Values estimated by a neural network for materials that may not exist (not simulated directly):

1. amorphous Sb43Ge19S38: ML-r2SCAN+rVV10 (remark: a learned potential made the glass) E-modulus 28.4 GPa
2. Ti2V5Mo5Cd6 (Amm2): ML-DFT-r2SCAN formation energy per atom -0.01 eV/atom
3. YZnN3 (P1): ML-DFT-r2SCAN static dielectric constant κ 16.5
4. c-BN(110) with an yttrium dodecaboride overlayer: ML-DFT-r2SCAN specific interface energy γi 3.60 J m⁻²
5. trigonal intermetallic ThAg3Zn2 (P-3m1): ML-DFT-r2SCAN bulk modulus B 96 GPa
6. amorphous Ti77Zr23: ML-DFT-r2SCAN (remark: a learned potential made the glass) formation energy E_f 0.13 eV/atom
7. R3c BiAlO3(11-20)/F-43m indium arsenide (110) heterojunction: ML-r2SCAN+rVV10 with HSE06 band edges VBM of BiAlO3 relative to InAs -2.40 eV
8. Mg3Al4C4Se (R-3m): ML-DFT-r2SCAN bulk modulus B 125 GPa